Estimates for ideal, clean interfaces

When Hf5Ge3(10-10) [P63/mcm] grown on SrNbO3(010) [Pnma] is calculated with estimated r2SCAN+rVV10, the interface separation energy is 3 J/m^2.
We ran estimated r2SCAN+rVV10 on Ir(111) on ThO2(110) (remark: this method failed a lab check: a work of adhesion's change between two substrates) and found that its work of interfacial separation per unit area is 1.4 J/m^2.
We ran estimated r2SCAN+rVV10 on RbTbS2(10-14) [R-3m] grown on KLuS2(10-14) [R-3m] and found that its interface separation energy is 1.1 J/m^2.
When Ga(010) on Sr-terminated SrZrO3(101) is calculated with estimated r2SCAN+rVV10 (remark: this method failed a lab check: a work of adhesion's change between two substrates), the work of interfacial separation per unit area is 0.9 J/m^2.
We ran estimated r2SCAN+rVV10 on Pt2Si3(0001) [P63/mmc] grown on Cu3Au(111) [Pm-3m] and found that its interface separation energy is 2.5 J/m^2.
We ran estimated r2SCAN+rVV10 on Co2FeAl(110) [Fm-3m] grown on MoSe2(0001) [P63/mmc] (remark: this method failed a lab check: work of separation) and found that its interface separation energy is 1.1 J/m^2.
We ran estimated r2SCAN+rVV10 on Mg2SiO4(100) [Pnma] grown on CuRhO2(01-12) [R-3m] and found that its interface separation energy is 1.5 J/m^2.
When LaAlO3(110) [Pm-3m] grown on Ba3MgNb2O9(01-11) [P-3m1] is calculated with estimated r2SCAN+rVV10, the interface separation energy is 1.2 J/m^2.
We ran estimated r2SCAN+rVV10 on HfRu(110) [Pm-3m] grown on Pd3Sn(110) [Pm-3m] and found that its interface separation energy is 3.9 J/m^2.
When TiAl3(001) [I4/mmm] grown on In(001) [I4/mmm] is calculated with estimated r2SCAN+rVV10, the interface separation energy is 2.1 J/m^2.
When BN(0001) [P63/mmc] grown on Sc2Si2O7(110) [C2/m] is calculated with estimated r2SCAN+rVV10, the interface separation energy is 0.3 J/m^2.
We ran estimated r2SCAN+rVV10 on V3Ge(100) [Pm-3n] grown on TaSb2(10-1) [C2/m] and found that its interface separation energy is 2.3 J/m^2.
When Ag(111) [Fm-3m] grown on TiAl(101) [P4/mmm] is calculated with estimated r2SCAN+rVV10, the interface separation energy is 2.8 J/m^2.
When Im-3m Li(111) on P-3m1 BaMg2Sb2(0001) is calculated with estimated r2SCAN+rVV10 (remark: this method failed a lab check: work of separation), the interface separation energy is 1.2 J/m^2.
When Ba2SnO4(001) [I4/mmm] grown on Ba2PCl(10-14) [R-3m] is calculated with estimated r2SCAN+rVV10, the interface separation energy is 0.6 J/m^2.
When Na3P(10-10) [P63/mmc] grown on HfS3(001) [P21/m] is calculated with estimated r2SCAN+rVV10, the interface separation energy is 0.4 J/m^2.
When Mg(0001) on GaPO4(01−12) (berlinite structure) is calculated with estimated r2SCAN+rVV10 (remark: this method failed a lab check: a work of adhesion's change between two substrates), the work of interfacial separation per unit area is 1.5 J/m^2.
When Mg2Sn(111) [Fm-3m] grown on LiI(111) [Fm-3m] is calculated with estimated r2SCAN+rVV10, the interface separation energy is 0.5 J/m^2.
When PrPt2(100) [Fd-3m] grown on Hf3Al3C5(0001) [P63/mmc] is calculated with estimated r2SCAN+rVV10, the interface separation energy is 3.2 J/m^2.
We ran estimated r2SCAN+rVV10 on MgCu2(111) [Fd-3m] grown on PbF2(111) [Fm-3m] (remark: this method failed a lab check: work of separation) and found that its interface separation energy is 1 J/m^2.
When ScAl3(111) [Pm-3m] grown on HfTe3(001) [P21/m] is calculated with estimated r2SCAN+rVV10, the interface separation energy is 0.9 J/m^2.
When PtCoO2(01-12) [R-3m] grown on MnIr(112) [P4/mmm] is calculated with estimated r2SCAN+rVV10, the interface separation energy is 2.8 J/m^2.
We ran estimated r2SCAN+rVV10 on Ni3C(11-23) [R-3c] grown on ScTe(10-11) [P63/mmc] and found that its interface separation energy is 2.9 J/m^2.
When Zn(0001) on TiO2-ended SrTiO3(001) (cubic perovskite structure) is calculated with estimated r2SCAN+rVV10 (remark: this method failed a lab check: a work of adhesion's change between two substrates), the work of interfacial separation per unit area is 0.7 J/m^2.